Estimated by a model fitted to DFT

Q: What does surrogate r²SCAN+rVV10 give for Immm RbO(001) on Fd-3m ZnRh2O4(110)?
A: The work of separation is 1.1 J/m².